Approximate values from a learned model for known or invented materials:

monolayer PtTe2 on Pt3Sn(111) by ML-r2SCAN+rVV10 → unrelaxed work of adhesion 1.41 J m-2
CoSi2(110)/1L SnSe contact by ML-r2SCAN+rVV10 → unrelaxed work of adhesion 1.60 J m-2
VS2/1L MoSSe (S side down) contact by ML-r2SCAN+rVV10 → unrelaxed work of adhesion 0.34 J m-2
Mo(110)/1L α-In2Se3 (octahedral In down) contact by ML-r2SCAN+rVV10 → unrelaxed work of adhesion 5.16 J m-2